Estimates from a network trained on simulations for possibly hypothetical materials (not simulated directly)

orthorhombic AgDyNb$_{14}$ [Cmmm] was studied in ML-r²SCAN, where its interconnect figure of merit ρλ equals 9 ×10⁻¹⁶ Ω m².
orthorhombic Ag$_3$CuIn$_2$Zn$_5$ [Pmc2$_1$] was studied in ML-r²SCAN, where its cohesion energy equals 2.2 eV atom⁻¹.